Machine-learning estimates for real and hypothetical materials (not calculations):

## Mg2Ga6Ge [Immm], Mg migration by the vacancy mechanism, path: the easiest
ML-r²SCAN on a learned potential's paths results
migration barrier: 0.87 eV

## lithium hydrogen carbonate [P1̄], Cᵢ diffusion, ion charge: 1, path: the easiest
ML-HSE06 on a learned potential's paths results
migration barrier: 0.55 eV